1. TiVPt4In2 in P4/mmm: ML-r2SCAN meta-GGA ρ·λ 25.8 ×10⁻¹⁶ Ω m²